Estimated by a model fitted to DFT

Crystal, Functional, Separation work [J/m2]
P-3m1 TiSe2(0001) on P63/mmc Ti2AlC(0001), surrogate r²SCAN+rVV10, 2.9
P-3m1 PtSe2(0001) on Pm-3m LaPb3(100), surrogate r²SCAN+rVV10, 1.07